Machine-learned estimates follow: all values approximate what the named method would give, and none is a calculation or measurement. Some random noise has been added.

For the separation energy per unit area (after relaxation, impurity kept on the side that minimizes the energy) of Cr (110) on Zr-terminated Zr2SnC (0001) with silicon at 0.25 monolayer coverage trapped beneath the film (remark: this method has passed no lab check, and failed one on pairs that react), surrogate r2SCAN+rVV10 yields 3.67 J/m2.
The surrogate r2SCAN+rVV10 number for the relaxed adhesion energy (work per area to split the interface, minimized over which surface keeps the impurity) of CoSi (110) coated with Au (111), with 12.3 atoms of oxygen per square nanometre at the boundary (remark: this method has passed no lab check, and failed one on pairs that react) is about 0.4 J/m2.
Here the dopant segregation energy (positive if the dopant prefers the semiconductor interior to every interface site) for one tungsten atom in an interstitial position at the interface between RhGe and Ge (001) (remark: an idealized interface) is given by surrogate DFT (r2SCAN) as -2.9 eV.
Evaluating the E_b for neutral pair from neutral constituents (energy released on pairing) for Si-site Be adjacent to Zr in an interstitial position in alpha-quartz SiO2 with surrogate hybrid DFT (HSE06) gives about 10.4 eV.
The E_b (neutral defects, positive if bound) that surrogate hybrid DFT (HSE06) assigns to the Mg-Mn pair (Mg(Ge)–Mn(i)) in zinc-blende SiGe (long-range-ordered alloy) is about 2.4 eV.
Density functional theory with surrogate DFT (r2SCAN) puts the relaxed interfacial work of separation for a layer of Sb (0001) on a substrate of W2C (111) with 10.9 titanium atoms per square nanometre sandwiched between them (remark: not checked against measurements) at 2.61 J/m2.
This section concerns an interstitial vanadium atom sitting between the Mo3Ge film and the Si (001) surface (remark: an idealized interface), whose segregation energy in surrogate DFT (r2SCAN) is -2.5 eV.
We report the surrogate hybrid DFT (HSE06) pairing energy for neutral pair from neutral constituents (energy cost of separating the pair) for interstitial Fe next to interstitial Sc in cubic Sc2O3 (Ia-3) as -0.2 eV.
If surrogate hybrid DFT (HSE06) is used for the Ag-N pair (Ag(Si)–N(Si)) in diamond cubic Si (Fd3̄m), the resulting association energy for neutral pair from neutral constituents (positive if bound) is 1.7 eV.
